ML estimates for materials that may not exist (not calculations).

melt-quenched amorphous Hf0.87Zr0.13O0.124N1.251; ML-r2SCAN with HSE06's shift (remark: a learned potential made the glass; this method failed a lab check); estimated optical band gap Eg from the Tauc plot: 2.7 eV
melt-quenched amorphous Ge5Te72Se23; ML-r2SCAN with HSE06's shift (remark: a learned potential made the glass; this method failed a lab check); estimated optical band gap Eg from the Tauc plot: 0.6 eV
melt-quenched amorphous 67.5MgO·27.2B2O3·5.3La2O3; ML-r2SCAN with HSE06's shift (remark: a learned potential made the glass; this method failed a lab check); estimated optical band gap Eg from the Tauc plot: 6.4 eV
melt-quenched amorphous 59.2SiO2·23.9Y2O3·16.9Al2O3; ML-r2SCAN with HSE06's shift (remark: a learned potential made the glass; this method failed a lab check); estimated optical band gap Eg from the Tauc plot: 6.3 eV
melt-quenched amorphous Ge7Si28Te65; ML-r2SCAN with HSE06's shift (remark: a learned potential made the glass; this method failed a lab check); estimated optical band gap Eg from the Tauc plot: 1.0 eV
melt-quenched amorphous Bi39Sb42Se19; ML-r2SCAN with HSE06's shift (remark: a learned potential made the glass; this method failed a lab check); estimated optical band gap Eg from the Tauc plot: 0.5 eV
melt-quenched amorphous 87Ta2O5·13Nb2O5; ML-r2SCAN with HSE06's shift (remark: a learned potential made the glass; this method failed a lab check); estimated optical band gap Eg from the Tauc plot: 4.5 eV
melt-quenched amorphous 62SiO2·27ZrO2·11ZnO; ML-r2SCAN with HSE06's shift (remark: a learned potential made the glass; this method failed a lab check); estimated optical band gap Eg from the Tauc plot: 5.8 eV
amorphous Si78W22 oxide; ML-r2SCAN with HSE06's shift (remark: a learned potential made the glass; this method failed a lab check); estimated optical band gap Eg from the Tauc plot: 4.7 eV
amorphous Si64B32Ba4 oxide; ML-r2SCAN with HSE06's shift (remark: a learned potential made the glass; this method failed a lab check); estimated optical band gap Eg from the Tauc plot: 7.6 eV
melt-quenched amorphous 94.2WO3·3.7Sc2O3·2.1In2O3; ML-r2SCAN with HSE06's shift (remark: a learned potential made the glass; this method failed a lab check); estimated optical band gap Eg from the Tauc plot: 4.0 eV
melt-quenched amorphous 92.5TiO2·7.5Ta2O5; ML-r2SCAN with HSE06's shift (remark: a learned potential made the glass; this method failed a lab check); estimated optical band gap Eg from the Tauc plot: 4.0 eV